Neural-network predictions:

InGaSb2(100) [P-4m2] [zincblende (110)]/potassium magnesium hydride (110) [Pm-3m] stack
functional: ML-r2SCAN+rVV10 with HSE06 band edges
valence-band offset (InGaSb2 minus KMgH3): 2.7 eV